Crystal; Symmetry; Functional; Adsorption energy of O by RPBE [eV]
hexagonal UCoZn(11-21) surface; P-62m; ML-RPBE; -2.11